Estimates for ideal, clean interfaces

CoAl(110) [Pm-3m]/AlF₃(10-14) [R-3c] interface by surrogate r2SCAN+rVV10 (remark: this method failed a lab check: work of separation) => work of separation 0.6 J/m²